Predictions of a model fitted to DFT:

- Ba3Gd2Y2Lu2O12 (P42/mnm): ML-r2SCAN and HSE06 high-frequency dielectric constant 3.79
- W6Mo (R-3), (10-17) surface: ML-r2SCAN meta-GGA surface energy σ 3.58 J/m²
- Pd₃Si₂S₆ (No. 166), (123̄2)-oriented surface, from the bulk band edges: ML-HSE06 hybrid DFT ionisation energy 6.63 eV
- ordered Ba₂.₅Sr₀.₅Au₂ (No. 12): ML-r2SCAN meta-GGA shear modulus 8.8 GPa
- crystalline MoCuN₂/HfO₂ interface: ML-r2SCAN meta-GGA (remark: a learned potential made the glass) unrelaxed interfacial separation energy per unit area 1.81 J/m²
- Ca₇GdF₁₆ (No. 187): ML-r2SCAN meta-GGA shear modulus 42.7 GPa
- TiS/GaAs(110) Schottky contact: ML-r2SCAN with HSE06 band edges (remark: this method failed a lab check) Schottky barrier height for electrons 0.67 eV
- CaCo₂In₂ (No. 139), (1 0 3)-oriented surface: ML-r2SCAN meta-GGA work function 3.87 eV
- In3IrO6 (Ia-3): ML-r2SCAN meta-GGA shear modulus 62 GPa
- amorphous MgAlTaSiOx (Mg:Al:Ta:Si = 54:23:12:11): ML-r2SCAN meta-GGA (remark: a learned potential made the glass) predicted band gap (tail states included) 4.04 eV
- single-layer MoSSe (S side down)/HfTe₂ interface: ML-r2SCAN+rVV10 with HSE06 band edges (remark: this method failed a lab check) Schottky barrier height for electrons 0.50 eV
- PtRhF₆ (No. 2): ML-r2SCAN and HSE06 total (electronic + ionic) dielectric constant 5.56
- LiBO2 (I-42d), Be on B's site, in the growth that favours it most: ML-r2SCAN with HSE06 band edges (remark: further charges may be stable) formation energy with the Fermi level at midgap -1.09 eV
- TlBH4 (P42/nmc): ML-r2SCAN meta-GGA me* 0.61 mₑ
- ordered ZnSe₀.₇₅S₀.₂₅ (No. 215), Y_Zn, in the growth that favours it most: ML-r2SCAN with HSE06 band edges (remark: further charges may be stable) formation energy with the Fermi level at midgap 1.09 eV
- Sr₃PrP₃ (No. 198), (1 1 0)-oriented surface, from the bulk band edges: ML-r2SCAN+rVV10 (remark: 4f levels left out) ionisation energy 3.41 eV
- Fe14CoIr (Cmmm): ML-r2SCAN meta-GGA predicted electronic band gap 0.00 eV
- amorphous Ge–As–Te (16 at.% Ge, 48 at.% As and 36 at.% Te): an ML model of a learned potential ρ_mass 5.06 g cm⁻³
- Gd3ScF (Pm-3m): ML-DFT (PBEsol) electrical resistivity at 300 K 98 μΩ-cm
- ordered MoSe₀.₅S₁.₅ (No. 156), As_Se, in the growth that favours it most: ML-r2SCAN+rVV10 with HSE06 band edges (remark: further charges may be stable) formation energy with the Fermi level at midgap 0.37 eV
- tetragonal Ta₂Si(112)/tetragonal Nb₄O₅(100): ML-r2SCAN+rVV10 (remark: this method failed a lab check) interface separation energy 3.99 J/m²
- Ta₄Zn (No. 11), (1 0 1)-oriented surface: an ML model of the study of adsorption in HSE06+D4 (starting from r2SCAN's structures) energy change on sulfur adsorption using the HSE06 hybrid functional with Grimme's D4 dispersion -3.53 eV
- CaCuZn₄ (No. 44), (1 1 0)-oriented surface: an ML model of the study of adsorption in HSE06+D4 (starting from r2SCAN's structures) energy change on hydrogen adsorption using the HSE06 hybrid functional with Grimme's D4 dispersion -0.37 eV
- BPH (No. 186), Ge_P: an ML model of the study of a defect (r2SCAN, against HSE06's band edges) (remark: further charges may be stable) defect formation energy for a midgap Fermi level, minimized over the allowed atomic chemical potentials 0.65 eV